Surrogate-model predictions

RuP₂(010)/SmSI(0001) interface
functional: estimated r2SCAN+rVV10
work of separation: 0.3 J/m²

R-3m Ba3P2O8(0001) on Fm-3m Rb2S(111)
functional: estimated r2SCAN+rVV10
work of separation: 0.8 J/m²

TmAu(100)/NiSb₂(101) interface
functional: estimated r2SCAN+rVV10
work of separation: 2.4 J/m²

AlInAs₂(001) [zincblende (100)]/SnF₄(001) interface
functional: estimated r2SCAN+rVV10
work of separation: 0.6 J/m²

FeAl₆(001)/cubic GeTe(111) interface
functional: estimated r2SCAN+rVV10
remark: this method failed a lab check: work of separation
work of separation: 1.4 J/m²

NiSi₂(111)/LaSn₃(111) interface
functional: estimated r2SCAN+rVV10
work of separation: 1.7 J/m²

NbAs(101)/CuInTe₂(103) interface
functional: estimated r2SCAN+rVV10
remark: this method failed a lab check: work of separation
work of separation: 1.8 J/m²

LiTl(111)/Al(111) interface
functional: estimated r2SCAN+rVV10
work of separation: 1.2 J/m²